A fitted model's guesses for possibly hypothetical materials (not calculations)

## SrY2Hf2MgIn9 [P6/mmm]
ML-DFT (r2SCAN) results
Im ε_inter at ħω = 1 eV: 33.7

## monoclinic SiIr2Au2 [P2_1/m]
ML-DFT (r2SCAN) results
Im ε_inter at ħω = 1 eV: 36.8

## MgAgSn2 [P4/mmm]
ML-DFT (r2SCAN) results
Im ε_inter at ħω = 1 eV: 39.2

## triclinic Mn4ZnCu7 [P-1]
ML-DFT (r2SCAN) results
Im ε_inter at ħω = 1 eV: 36.5